According to ML-r2SCAN, technetium in copper at 550 K has an intergranular segregation free energy of -0.30 eV. At the ML-r2SCAN level, iodine in iridium at 600 K shows an intergranular segregation free energy of -1.80 eV. At the ML-r2SCAN level, hydrogen in silver at 600 K shows an intergranular segregation free energy of 0.00 eV. At the ML-r2SCAN level, Al in Pd at 900 K shows an intergranular segregation free energy of -0.15 eV. According to ML-r2SCAN, strontium in nickel at 650 K has an intergranular segregation free energy of -2.18 eV. At the ML-r2SCAN level, Mg in Ag at 450 K shows an intergranular segregation free energy of -0.15 eV. According to ML-r2SCAN, magnesium in copper at 650 K has an intergranular segregation free energy of -0.46 eV. According to ML-r2SCAN, magnesium in tantalum at 600 K has an intergranular segregation free energy of -0.64 eV. According to ML-r2SCAN, nitrogen in cobalt at 550 K has an intergranular segregation free energy of -0.64 eV. At the ML-r2SCAN level, rhodium in molybdenum at 600 K shows an intergranular segregation free energy of -1.25 eV. At the ML-r2SCAN level, osmium in nickel at 700 K shows an intergranular segregation free energy of -0.15 eV. At the ML-r2SCAN level, magnesium in tantalum at 550 K shows an intergranular segregation free energy of -0.64 eV.